Estimated by a model fitted to DFT

Formula	Method	Remark	Result
I-42d AgInTe2(110) on F-43m BP(110)	ML-r2SCAN+rVV10	-	separation work 0.83 J/m^2
Pm-3m UO3(110) on Fm-3m Tl2PtCl6(110)	ML-r2SCAN+rVV10	-	separation work 0.27 J/m^2
I41/amd Sn(101) on P-3m1 Ag2F(10-10)	ML-r2SCAN+rVV10	-	separation work 1.45 J/m^2
ScRh<sub>3</sub> (111) covered by Al (100)	ML-r2SCAN+rVV10	-	separation work 4.22 J/m^2
Li(110) on OsB2(110) (ruthenium diboride structure)	ML-r2SCAN+rVV10	this method has passed no lab check, and failed one on pairs that react	ideal work of separation (W<sub>sep</sub>) 2.7 J/m^2
AgGaSe<sub>2</sub> (101) covered by β-Co (110)	ML-r2SCAN+rVV10	this method failed a lab check: work of separation	separation work 2.22 J/m^2
SrAgP (10-14) covered by Cu (111)	ML-r2SCAN+rVV10	this method failed a lab check: work of separation	separation work 1.64 J/m^2
P4/nmm PbClF(001) on R-3m LaCuO2(01-12)	ML-r2SCAN+rVV10	-	separation work 0.47 J/m^2
interface between Ag (001) and NiSi (111)	ML-r2SCAN+rVV10	this method has passed no lab check, and failed one on pairs that react	ideal work of separation (W<sub>sep</sub>) 2.18 J/m^2
CdF<sub>2</sub> (111) covered by AgGaS<sub>2</sub> (101)	ML-r2SCAN+rVV10	-	separation work 0.68 J/m^2
NbB<sub>2</sub> (10-11) covered by Ir<sub>3</sub>Ge<sub>7</sub> (110)	ML-r2SCAN+rVV10	-	separation work 2.37 J/m^2
P42/mnm TiO2(100) on F-43m YNiSb(100)	ML-r2SCAN+rVV10	-	separation work 1.55 J/m^2
cubic C (111) covered by LiZn (100)	ML-r2SCAN+rVV10	this method failed a lab check: work of separation	separation work 3.38 J/m^2
CaPtO<sub>3</sub> (010) covered by Bi<sub>2</sub>Ru<sub>2</sub>O<sub>7</sub> (111)	ML-r2SCAN+rVV10	this method failed a lab check: work of separation	separation work 2.15 J/m^2
R-3m Sb(0001) on C2/m In2Ge2O7(010)	ML-r2SCAN+rVV10	this method failed a lab check: work of separation	separation work 0.61 J/m^2
RhSi (110) covered by Cu (110)	ML-r2SCAN+rVV10	-	separation work 3.03 J/m^2
Ir (100) covered by PrPt<sub>2</sub> (111)	ML-r2SCAN+rVV10	-	separation work 4.62 J/m^2
I4/mmm In(001) on Pm-3m Ca3SnO(110)	ML-r2SCAN+rVV10	this method failed a lab check: work of separation	separation work 1.15 J/m^2
Ba<sub>2</sub>CaWO<sub>6</sub> (101) covered by TaO<sub>2</sub> (100)	ML-r2SCAN+rVV10	this method failed a lab check: work of separation	separation work 1.56 J/m^2
MnTiO<sub>3</sub> (0001) covered by K<sub>2</sub>O (111)	ML-r2SCAN+rVV10	-	separation work 0.93 J/m^2
RuSe<sub>2</sub> (100) covered by LaGa<sub>2</sub> (10-12)	ML-r2SCAN+rVV10	this method failed a lab check: work of separation	separation work 1.9 J/m^2
RbLuSe<sub>2</sub> (10-14) covered by Ru (10-10)	ML-r2SCAN+rVV10	this method failed a lab check: work of separation	separation work 1.81 J/m^2
cubic C (111) covered by Nb<sub>3</sub>Pt (110)	ML-r2SCAN+rVV10	this method failed a lab check: work of separation	separation work 6.03 J/m^2
Nb<sub>3</sub>Se<sub>4</sub> (10-10) covered by CuAu<sub>3</sub> (110)	ML-r2SCAN+rVV10	-	separation work 1.53 J/m^2
interface between Y (0001) and HfN (001)	ML-r2SCAN+rVV10	this method has passed no lab check, and failed one on pairs that react	ideal work of separation (W<sub>sep</sub>) 2.56 J/m^2
CaO<sub>2</sub> (001) covered by Nb<sub>3</sub>B<sub>4</sub> (001)	ML-r2SCAN+rVV10	this method failed a lab check: work of separation	separation work 6.65 J/m^2
Im-3m Cs(100) on Ia-3 Mg3P2(100)	ML-r2SCAN+rVV10	this method failed a lab check: work of separation	separation work 0.94 J/m^2
R-3c LaCuO3(01-12) on I41/a CaWO4(001)	ML-r2SCAN+rVV10	this method failed a lab check: work of separation	separation work 1.06 J/m^2
I4/mmm In(101) on Pnma Ni2Ge(101)	ML-r2SCAN+rVV10	-	separation work 2.13 J/m^2
cubic GaN (110) covered by CaTi<sub>2</sub>O<sub>4</sub> (010)	ML-r2SCAN+rVV10	this method failed a lab check: work of separation	separation work 2.19 J/m^2
F-43m CuBr(100) on Pnnm FeP2(101)	ML-r2SCAN+rVV10	-	separation work 0.97 J/m^2
La<sub>2</sub>O<sub>2</sub>Se (01-11) covered by Ag<sub>2</sub>ZnSiS<sub>4</sub> (010)	ML-r2SCAN+rVV10	-	separation work 0.61 J/m^2